{"formula": "monolayer GaTe on NbS2", "xc": "ML-r²SCAN+rVV10 with HSE06 band edges", "remark": "this method failed a lab check", "electron barrier [eV]": 1.80}
{"formula": "1L-BiOI in contact with VTe₂", "xc": "ML-r²SCAN+rVV10 with HSE06 band edges", "remark": "this method failed a lab check", "electron barrier [eV]": 0.05}
{"formula": "1L-InSe in contact with HfN(100)", "xc": "ML-r²SCAN+rVV10 with HSE06 band edges", "remark": "this method failed a lab check", "electron barrier [eV]": 0.43}
{"formula": "1L-HfSe₂ in contact with 1T-TaSe₂", "xc": "ML-r²SCAN+rVV10 with HSE06 band edges", "remark": "this method failed a lab check", "electron barrier [eV]": 0.32}
{"formula": "1L-GaS in contact with Ru(0001)", "xc": "ML-r²SCAN+rVV10 with HSE06 band edges", "remark": "this method failed a lab check", "electron barrier [eV]": 0.82}
{"formula": "monolayer Sb2Te3 on Re(10-10)", "xc": "ML-r²SCAN+rVV10 with HSE06 band edges", "remark": "this method failed a lab check", "electron barrier [eV]": -0.10}
{"formula": "1L-GeS in contact with HfSiS", "xc": "ML-r²SCAN+rVV10 with HSE06 band edges", "remark": "this method failed a lab check", "electron barrier [eV]": 1.54}
{"formula": "1L-MoSSe (Se side down) in contact with PdBi₂", "xc": "ML-r²SCAN+rVV10 with HSE06 band edges", "remark": "this method failed a lab check", "electron barrier [eV]": 0.51}
{"formula": "1L-WSe₂ in contact with VTe₂", "xc": "ML-r²SCAN+rVV10 with HSE06 band edges", "remark": "this method failed a lab check", "electron barrier [eV]": 1.30}
{"formula": "1L-GeS in contact with PtTe", "xc": "ML-r²SCAN+rVV10 with HSE06 band edges", "remark": "this method failed a lab check", "electron barrier [eV]": 1.56}
{"formula": "1L-Bi₂Se₃ in contact with Tl(0001)", "xc": "ML-r²SCAN+rVV10 with HSE06 band edges", "remark": "this method failed a lab check", "electron barrier [eV]": -0.89}
{"formula": "1L-HfSe₂ in contact with Cu(110)", "xc": "ML-r²SCAN+rVV10 with HSE06 band edges", "remark": "this method failed a lab check", "electron barrier [eV]": 0.18}